the GaAsP (P fraction 0.8125)–GaAsP (P fraction 0.125) heterointerface, (110) orientation, at the in-plane lattice constant of AlP was studied in ML-HSE06+SOC (remark: this method failed a lab check), where its hole barrier from the first layer into the second equals -0.53 eV. GaAs/ZnSe0.8125Te0.1875 on GaSb(001) was studied in ML-HSE06+SOC (remark: this method failed a lab check), where its hole barrier from the first layer into the second equals 0.65 eV. Within ML-HSE06+SOC, the AlGaSb (Al fraction 0.9375)–AlGaSb (Al fraction 0.25) heterointerface, (001) orientation, at the in-plane lattice constant of InP (remark: this method failed a lab check) is found to have a hole barrier from the first layer into the second of -0.31 eV. the In0.4375Ga0.5625As0.8125P0.1875–InAlP (In fraction 0.25) heterointerface, (001) orientation, at the in-plane lattice constant of In0.375Ga0.625As was studied in ML-HSE06+SOC (remark: this method failed a lab check), where its hole barrier from the first layer into the second equals 0.57 eV. Within ML-HSE06+SOC, the Al0.9375Ga0.0625As0.5P0.5–GaAsP (P fraction 0.1875) heterointerface, (001) orientation, at the in-plane lattice constant of InP (remark: this method failed a lab check) is found to have a hole barrier from the first layer into the second of -0.60 eV. Within ML-HSE06+SOC, the Cd0.5625Mg0.4375S0.875Te0.125–MgSeTe (Te fraction 0.125) heterointerface, (001) orientation, at the in-plane lattice constant of Zn0.25Cd0.75Se (remark: this method failed a lab check) is found to have a hole barrier from the first layer into the second of 0.10 eV. Within ML-HSE06+SOC, the In0.75Ga0.25As0.4375P0.5625–GaAsSb (Sb fraction 0.3125) heterointerface, (001) orientation, at the in-plane lattice constant of In0.25Al0.75Sb (remark: this method failed a lab check) is found to have a hole barrier from the first layer into the second of -0.43 eV. the GaP–GaP heterointerface, (001) orientation, at the in-plane lattice constant of AlAs was studied in ML-HSE06+SOC (remark: this method failed a lab check), where its hole barrier from the first layer into the second equals 0.00 eV. Within ML-HSE06+SOC, Al0.5Ga0.5As0.9375Sb0.0625/Al0.375Ga0.625As0.3125Sb0.6875 on In0.1875Ga0.8125As(001) (remark: this method failed a lab check) is found to have a hole barrier from the first layer into the second of -0.79 eV. Within ML-HSE06+SOC, In0.125Al0.875P/GaAs0.1875Sb0.8125 on GaAs(001) (remark: this method failed a lab check) is found to have a hole barrier from the first layer into the second of -1.81 eV. Within ML-HSE06+SOC, the MgZnO (Mg fraction 0.3125)–AlGaN (Al fraction 0.9375) heterointerface, (0001) orientation, at the in-plane lattice constant of GaN (remark: this method failed a lab check) is found to have a hole barrier from the first layer into the second of 0.34 eV. the SiGe (Ge fraction 0.40625)–SiGe (Ge fraction 0.34375) heterointerface, (001) orientation, at the in-plane lattice constant of InP was studied in ML-HSE06+SOC (remark: this method failed a lab check), where its hole barrier from the first layer into the second equals 0.04 eV.